Machine-learning estimates, not calculations

ML-predicted HSE06 gives W replacing a Hf atom beside C replacing an O atom in m-HfO2 (remark: shallow levels aren't counted) an energy of the +8/+6 transition above the valence band top of 1.33 eV. ML-predicted HSE predicts that a vanadium-for-C substitution adjacent to a native C interstitial in 4H-silicon carbide (#186) (remark: shallow levels aren't counted) has a transition level ε(1+/0) measured from the VBM of 1.61 eV.